Estimates for ideal, clean interfaces

Crystal	Functional	Remark	Interface separation energy [J/m^2]
cubic BaO(100) covered by tetragonal Zr$_{3}$Te(110)	ML-r2SCAN+rVV10	this method failed a lab check: work of separation	1.73
cubic ZnSe(110) covered by cubic V$_{3}$Ge(110)	ML-r2SCAN+rVV10	this method failed a lab check: work of separation	2.61